{"compound": "RhTe on Ge(111)", "method": "ML-r2SCAN meta-GGA", "interface energy [J/m²]": 0.0}
{"compound": "ZrIr2 contact to H-terminated diamond(110)", "method": "ML-r2SCAN meta-GGA", "interface energy [J/m²]": 1.3}
{"compound": "NiSi contact to GaN(000-1)", "method": "ML-r2SCAN meta-GGA", "interface energy [J/m²]": 1.4}
{"compound": "Zr3Au contact to GaSb(001)", "method": "ML-r2SCAN meta-GGA", "interface energy [J/m²]": -0.1}
{"compound": "Rh2Sn contact to CdZnTe2(001)", "method": "ML-r2SCAN meta-GGA", "interface energy [J/m²]": 0.8}
{"compound": "ScAs contact to AlN(10-10)", "method": "ML-r2SCAN meta-GGA", "interface energy [J/m²]": 2.1}
{"compound": "Pd contact to diamond(001)", "method": "ML-r2SCAN meta-GGA", "interface energy [J/m²]": 3.7}
{"compound": "CoAl contact to GaSb(110)", "method": "ML-r2SCAN meta-GGA", "interface energy [J/m²]": 1.3}
{"compound": "ZrCr2 contact to β-Ga2O3(100)", "method": "ML-r2SCAN meta-GGA", "interface energy [J/m²]": -2.4}
{"compound": "ScSi on diamond(001)", "method": "ML-r2SCAN meta-GGA", "interface energy [J/m²]": 3.3}
{"compound": "Rh2Si contact to 3C-SiC(001)", "method": "ML-r2SCAN meta-GGA", "interface energy [J/m²]": 1.4}
{"compound": "LaPt2 contact to diamond(111)", "method": "ML-r2SCAN meta-GGA", "interface energy [J/m²]": 3.7}
{"compound": "Mo2N on H-terminated diamond(110)", "method": "ML-r2SCAN meta-GGA", "interface energy [J/m²]": 1.2}
{"compound": "TaIr3 contact to GaAs(001)", "method": "ML-r2SCAN meta-GGA", "interface energy [J/m²]": 1.4}
{"compound": "V5Si3 contact to CdTe(110)", "method": "ML-r2SCAN meta-GGA", "interface energy [J/m²]": 1.7}
{"compound": "Hf5Si3 contact to diamond(001)", "method": "ML-r2SCAN meta-GGA", "interface energy [J/m²]": 3.6}
{"compound": "ZrIr3 contact to 3C-SiC(110)", "method": "ML-r2SCAN meta-GGA", "interface energy [J/m²]": 1.9}
{"compound": "FeGe on Ge(110)", "method": "ML-r2SCAN meta-GGA", "interface energy [J/m²]": 1.4}
{"compound": "HfGa3 contact to InAs(110)", "method": "ML-r2SCAN meta-GGA", "interface energy [J/m²]": 0.9}
{"compound": "MoRh3 contact to Ga2AsP(001)", "method": "ML-r2SCAN meta-GGA", "interface energy [J/m²]": 0.5}
{"compound": "ScSn2 contact to AlN(10-10)", "method": "ML-r2SCAN meta-GGA", "interface energy [J/m²]": 1.3}
{"compound": "CuAl contact to H-terminated diamond(001)", "method": "ML-r2SCAN meta-GGA", "interface energy [J/m²]": 1.6}
{"compound": "YGa2 contact to 3C-SiC(110)", "method": "ML-r2SCAN meta-GGA", "interface energy [J/m²]": 2.1}
{"compound": "C49-TiSi2 contact to ZnTe(001)", "method": "ML-r2SCAN meta-GGA", "interface energy [J/m²]": 0.9}
{"compound": "ScNi contact to InGaAs2(001)", "method": "ML-r2SCAN meta-GGA", "interface energy [J/m²]": -0.6}
{"compound": "Pt3Ga on AlGaN2(000-1)", "method": "ML-r2SCAN meta-GGA", "interface energy [J/m²]": 1.3}
{"compound": "Ba contact to InGaAs2(110)", "method": "ML-r2SCAN meta-GGA", "interface energy [J/m²]": -2.3}
{"compound": "Ni2In on Ga2AsP(110)", "method": "ML-r2SCAN meta-GGA", "interface energy [J/m²]": 0.3}
{"compound": "LuSi on AlGaAs2(001)", "method": "ML-r2SCAN meta-GGA", "interface energy [J/m²]": -0.2}
{"compound": "YZn12 on AlSb(001)", "method": "ML-r2SCAN meta-GGA", "interface energy [J/m²]": 0.7}
{"compound": "NbPd3 on CdZnTe2(001)", "method": "ML-r2SCAN meta-GGA", "interface energy [J/m²]": 0.7}
{"compound": "Mg2Cu contact to GaP(001)", "method": "ML-r2SCAN meta-GGA", "interface energy [J/m²]": 0.3}